Estimates, from a fitted model

For each compound: ML-estimated zero-frequency dielectric constant; ML-estimated band gap [eV]; ML-estimated bulk modulus [gigapascals]; ML-estimated highest phonon frequency [cm⁻¹]
Pb0.5Si0.5Te, 22.9, 0.73, 29, 381
Na3Mg3Zn4P7O26, 8.2, 6.3, 75, 1178
CsCa2ReO6, 15.7, 2.8, 74, 884
Pr2MnFeO6, 21.7, 1.0, 150, 636
BeAlTeS4(SH), 9.6, 2.7, 27, 1308
Li2CaV4O12, 8.9, 2.8, 50, 1002
Ba2HoNbCe0.0135Pr0.0045O6.04, 39.8, 3.8, 150, 805
Ca5Ta2Nb2O15, 34.0, 4.0, 140, 888